The numbers that follow are not calculations or measurements: all are machine-learned estimates of what the specified method would give. Some random noise has been added.

In this work, the pairwise binding energy for the Ru_Ge substitutional defect paired with one Hf atom in an interstitial position at nearest-neighbour distance in SiGe, ordered as zinc blende (the real alloy is random) (remark: all defects neutral) at the estimated HSE06 level is about 2.3 eV.
The estimated HSE06 result for the pair binding strength (energy by which the neutral pair lies below its separate neutral constituents) of the nearest-neighbour configuration of the Ni_Ge substitutional defect and a single In atom replacing Ge in SiGe is about 0.20 eV.
Our estimated HSE06 estimate of the binding energy (drop in energy from two distant neutral defects to one neutral pair) for Cu at a site normally held by Ge next to the Cr-on-Ge substitution in Ge (Fd-3m) is 0.5 eV.
As for a pair of adjacent defects in SiGe (F-43m) comprising O on the Si sublattice and interstitial Au, the binding energy (drop in energy from two distant neutral defects to one neutral pair) with estimated HSE06 comes out at about 2.24 eV.
Next is Ge (Fd-3m) with Li on the Ge sublattice sitting right next to one Ta atom in an interstitial position (remark: all defects neutral), where estimated HSE06 puts the binding energy at 2.8 eV.
Within the estimated HSE06 approximation, the sequential binding energy (energy with which the preformed neutral cluster holds one further neutral interstitial) for the C2V complex in germanium with an extra Zn atom between lattice sites attached takes the value about 5.2 eV.
